Surrogate-model predictions

ML-DFT-HSE06 predicts that the Al–Ge complex (Al_O–Ge_Al) in corundum (Al2O3) has a pairing energy (Al_O[+5] + Ge_Al[+1] -> (Al_O–Ge_Al)[+6], positive means attraction) of -1.68 eV.
estimated DFT-HSE06 predicts that the C–W complex (C_N–W_B) in h-BN has a pairing energy (C_N[-1] + W_B[0] -> (C_N–W_B)[-1], positive means attraction) of 0.93 eV.
estimated DFT-HSE06 predicts that Pt on C's site next to interstitial N in 4H-SiC [P63mc] has a pairing energy (Pt_C[-1] + N_i[-1] -> (Pt_C–N_i)[-2], positive means attraction) of 0.88 eV.
ML-DFT-HSE06 gives the Cl–N complex (Cl_O–N_i) in monoclinic ZrO2 [No. 14] a pairing energy (n-type limit, EF = Ec, positive means attraction) of 0.52 eV.
estimated DFT-HSE06 predicts that the Ge–Mn complex (Ge_La–Mn_i) in A-La2O3 has a pairing energy (Ge_La[+1] + Mn_i[+1] -> (Ge_La–Mn_i)[+2], positive means attraction) of 0.99 eV.
ML-DFT-HSE06 predicts that interstitial Cu next to interstitial H in wurtzite ZnO [P63mc] has a pairing energy (n-type limit, EF = Ec, positive means attraction) of -0.16 eV.
surrogate DFT-HSE06 predicts that the Si–Ti complex (Si_O–Ti_Ga) in monoclinic Ga2O3 has a pairing energy (n-type limit, EF = Ec, positive means attraction) of 0.51 eV.
ML-estimated DFT-HSE06 predicts that the Be–Cu complex (Be_Hf–Cu_i) in monoclinic HfO2 [No. 14] has a pairing energy (EF = Ev + Eg/2, positive means attraction) of 2.14 eV.
ML-DFT-HSE06 predicts that the Ga–Re complex (Ga_N–Re_Al) in 2H-AlN has a pairing energy (Ga_N[0] + Re_Al[0] -> (Ga_N–Re_Al)[0], positive means attraction) of 2.28 eV.
ML-predicted DFT-HSE06 gives the Si–vacancy complex (Si_Ga–V_Ga) in wurtzite GaN a pairing energy (Si_Ga[+1] + V_Ga[0] -> (Si_Ga–V_Ga)[+1], positive means attraction) of 0.42 eV.
ML-estimated DFT-HSE06 predicts that Al on Sn's site next to Mg on Sn's site in rutile SnO2 [P42/mnm] has a pairing energy (Al_Sn[-1] + Mg_Sn[0] -> (Al_Sn–Mg_Sn)[-1], positive means attraction) of 0.72 eV.
ML-estimated DFT-HSE06 predicts that the Sr–Ta complex (Sr_Zr–Ta_Hf) in monoclinic ZrHfO4 [No. 7] (an ordered alloy) has a pairing energy (neutral defects, positive means attraction) of 3.61 eV.
ML-DFT-HSE06 predicts that the Al–C complex (Al_W–C_W) in 2H-WSe2 [No. 194] has a pairing energy (Al_W[0] + C_W[0] -> (Al_W–C_W)[0], positive means attraction) of 0.66 eV.
ML-predicted DFT-HSE06 gives the Cd–Ga complex (Cd_In–Ga_Zn) in monoclinic ZnGaInO4 [No. 10] (an ordered alloy) a pairing energy (n-type limit, EF = Ec, positive means attraction) of 0.4 eV.
surrogate DFT-HSE06 gives the vacancy–Ni complex (V_O–Ni_i) in orthorhombic Si2N2O [No. 36] a pairing energy (V_O[0] + Ni_i[0] -> (V_O–Ni_i)[0], positive means attraction) of 1.08 eV.
surrogate DFT-HSE06 predicts that interstitial Mn next to interstitial Mn in rutile TiO2 [P42/mnm] has a pairing energy (Fermi level at the host's own trapped hole's level, positive means attraction) of -1.31 eV.
ML-DFT-HSE06 gives Zr on Si's site next to interstitial C in beta-Si3N4 [P63/m] a pairing energy (Zr_Si[0] + C_i[0] -> (Zr_Si–C_i)[0], positive means attraction) of 0.82 eV.
ML-estimated DFT-HSE06 gives the Si–O complex (Si_Ga–O_i) in CuAu-I ordered GaInAs2 [No. 115] (an ordered alloy) a pairing energy (n-type limit, EF = Ec, positive means attraction) of 0.35 eV.
ML-predicted DFT-HSE06 gives the C–Zn complex (C_Si–Zn_Ge) in zinc-blende SiGe (an ordered alloy) a pairing energy (neutral defects, positive means attraction) of 0.3 eV.
ML-estimated DFT-HSE06 predicts that a substitutional Ag atom next to a substitutional vanadium atom in diamond (C) has a pairing energy (Ag_C[-1] + vanadium_C[+1] -> (Ag_C–vanadium_C)[0], positive means attraction) of 5.2 eV.
ML-predicted DFT-HSE06 gives the P–H complex (P_B–H_i) in cubic BAs a pairing energy (EF = Ev + Eg/2, positive means attraction) of 1.68 eV.
ML-DFT-HSE06 predicts that the Sb–Li complex (Sb_Si–Li_i) in diamond cubic Si has a pairing energy (neutral defects, positive means attraction) of -0.1 eV.